According to ML-r²SCAN with HSE06 band edges, interstitial O in Hg2Na14O9 (space group P-3) (in the growth that favours it most) (remark: further charges may be stable) has an E_form (EF at midgap) of 1.16 eV.
At the ML-r²SCAN+rVV10 level, As2PRh3Ti3 (space group P-62m) shows a G-modulus of 86 GPa.
According to ML-r²SCAN+rVV10 with HSE06 band edges, Sm2O2Se (01-11) covered by Au (111) (remark: this method failed a lab check; 4f levels left out) has an n-type barrier height of 1.79 eV.
According to ML-r²SCAN, the B_Ba + Ba_B antisite pair in barium metaborate (space group Aea2) (charge: 0) has a swap energy ΔE_swap for two nearby atoms of 6.23 eV.